Rough figures, taken from calculations and perturbed at random

When interstitial H next to interstitial N in wurtzite AlN is calculated with approximate HSE06, the binding energy (positive if they attract) (H_i(+1) + N_i(+1) → H_i–N_i(+2)) is -0.34 eV.
When the Ge monovacancy in the first coordination shell of Si occupying one Ge site in α-Ge is calculated with approximate HSE06, the binding energy of the pair in charge state -2 is -0.44 eV.
We ran approximate HSE06 on a vacancy of Cu next to a vacancy of O in cuprite Cu2O (remark: the host may rearrange around v_Cu(0)) and found that its binding energy for v_Cu(0) + v_O(0) → v_Cu–v_O(0) is 0.04 eV.
We ran approximate HSE06 on Ga on Hf's site next to Ti on Hf's site in HfZrO4 (space group Pc) (an ordered alloy) and found that its complex binding energy for total charge -1 is 0.52 eV.
We ran approximate HSE06 on a vacancy on the O sublattice with the N-on-O substitution as its nearest neighbour in zircon (ZrSiO4) and found that its fixed-charge binding energy (q = +3) is 0.19 eV.
When Sc on the Ti site beside substitutional Sc on the Ti sublattice in tetragonal SrTiO3 is calculated with approximate HSE06 (remark: sensitive to the host's soft mode; the perfect host can distort, which the reference lacks), the reaction energy gain for Sc_Ti(-1) + Sc_Ti(-1) + 2 h⁺ → Sc_Ti–Sc_Ti(0) is 0.37 eV.
We ran approximate HSE06 on La replacing a Zr atom paired with Ti in place of one Zr atom in monoclinic ZrO2 and found that its pair binding energy (La_Zr(0) + Ti_Zr(0) → La_Zr–Ti_Zr(0)) is 0.29 eV.
We ran approximate HSE06 on a complex of the Ge_La substitutional defect and the N-on-O substitution at nearest-neighbour separation in hexagonal La2O3 (remark: the host may rearrange around N_O(+1)) and found that its binding energy associated with Ge_La(+1) + N_O(+1) → Ge_La–N_O(+2) is 1.04 eV.
When the N_O-V_O pair in HfSiO4 (space group I41/amd) is calculated with approximate HSE06 (remark: the host may rearrange around N_O–v_O(+6); N_O–v_O(+6) may not be converged), the pair binding energy at total charge +6 is -1.36 eV.
When the nearest-neighbour configuration of substitutional Cd on the Ga site and Zn at a site normally held by Ga in wurtzite GaN is calculated with approximate HSE06, the binding energy (positive if they attract) (Cd_Ga(0) + Zn_Ga(0) → Cd_Ga–Zn_Ga(0)) is 0.01 eV.
When an empty Si lattice site adjacent to an empty Si lattice site in zinc-blende SiGe (space group F-43m) (an ordered alloy) is calculated with approximate HSE06 (remark: v_Si–v_Si(0) can rearrange into a lower defect; v_Si–v_Si can rearrange into a lower defect), the binding energy (positive if they attract) (v_Si(0) + v_Si(0) → v_Si–v_Si(0)) is 1.54 eV.
When a vacant O site immediately neighbouring the H interstitial in anatase TiO2 is calculated with approximate HSE06 (remark: the atom fills the vacancy), the binding energy of the neutral pair is 0.44 eV.
We ran approximate HSE06 on Sc on the Hf sublattice immediately neighbouring one N atom in place of a host O atom in monoclinic HfO2 (remark: N_O–Sc_Hf(+3) has rearranged away from the named sites) and found that its complex binding energy, N_O(+4) + Sc_Hf(-1) → N_O–Sc_Hf(+3) is 1.53 eV.
We ran approximate HSE06 on B on Si's site next to C on N's site in beta-Si3N4 and found that its binding energy at E_F = mid-gap is -0.22 eV.
When B substituting for Be next to a vacancy on the Be site in wurtzite BeO is calculated with approximate HSE06, the binding energy for B_Be(+1) + v_Be(0) → B_Be–v_Be(+1) is 0.04 eV.
We ran approximate HSE06 on the nearest-neighbour configuration of substitutional Bi on the Si site and one Te atom in place of a host Si atom in diamond cubic Si (space group Fd-3m) and found that its binding energy (positive if they attract) (Bi_Si(+1) + Te_Si(0) → Bi_Si–Te_Si(+1)) is 0.72 eV.
We ran approximate HSE06 on the Sn_In-O_i complex in InGaZnO4 (space group P2/m) (an ordered alloy) (remark: Sn_In–O_i(-1) is lower with its parts further apart) and found that its fixed-charge binding energy (q = -1) is -0.04 eV.
When one H atom in an interstitial position next to one N atom in place of a host O atom in B4 ZnO is calculated with approximate HSE06 (remark: N_O–H_i(+4) may not be converged; the host may rearrange around N_O(+3)), the binding energy (positive if they attract) (N_O(+3) + H_i(+1) → N_O–H_i(+4)) is -0.7 eV.
We ran approximate HSE06 on Hf substituting for Al next to a Zr atom occupying an Al site in α-Al2O3 and found that its defect-pair binding energy for Hf_Al(0) + Zr_Al(0) → Hf_Al–Zr_Al(0) is 1.73 eV.
When a vacant Ga site beside Ge substituting for Ga in β-Ga2O3 is calculated with approximate HSE06 (remark: the host may rearrange around Ge_Ga–v_Ga(+1); v_Ga can rearrange into a lower defect), the binding energy (positive if they attract) (Ge_Ga(+1) + v_Ga(0) → Ge_Ga–v_Ga(+1)) is 0.2 eV.
When a complex of a V_Si vacancy and a vacant Si site in 4H-SiC is calculated with approximate HSE06 (remark: v_Si–v_Si(-3) can rearrange into a lower defect; the host may rearrange around v_Si–v_Si(-3); v_Si can rearrange into a lower defect), the association energy for v_Si(-2) + v_Si(-1) → v_Si–v_Si(-3) is -0.87 eV.
We ran approximate HSE06 on the Be_Ga-V_Ga complex in zinc-blende GaSb (space group F-43m) and found that its binding energy (attraction positive) for Be_Ga(-1) + v_Ga(-2) → Be_Ga–v_Ga(-3) is -0.49 eV.
We ran approximate HSE06 on Be on In's site next to interstitial H in zinc-blende InP and found that its binding energy (positive if they attract) (Be_In(-1) + H_i(+1) → Be_In–H_i(0)) is 0.56 eV.
We ran approximate HSE06 on an interstitial Li atom in the first coordination shell of Be on the Ga sublattice in zinc-blende GaAs and found that its binding energy when E_F lies at mid-gap is 0.15 eV.
When As on C's site next to Ge on C's site in diamond (C) is calculated with approximate HSE06, the binding energy with the Fermi level at mid-gap is -2.56 eV.